Surrogate-model predictions for materials that may not exist (not first-principles results):

[ML-HSE06 hybrid DFT] monoclinic AlSb₃O₉ [P2₁/m]: estimated bandgap = 3.07 eV
[ML-HSE06 hybrid DFT] tetragonal La₄TiCoGe₈Ir₆ [P4̄m2]: estimated bandgap = 0.00 eV